Q: What does ML-r2SCAN+rVV10 give for the (010) Cs2Sr2SnTi2O8F2 surface (space group #42)?
A: The IP is 2.7 eV.

Q: What does ML-r2SCAN+rVV10 give for the (100) HgAs2 surface (space group #98)?
A: The vacuum work function is 4.8 eV.

Q: What does ML-r2SCAN meta-GGA give for the (010) CrSiPd surface (space group #63)?
A: The γ_surf is 1.5 J/m2.

Q: What does ML-r2SCAN meta-GGA give for Sr2In4Ag5 (space group Fmmm)?
A: The plasma energy is 4.2 eV.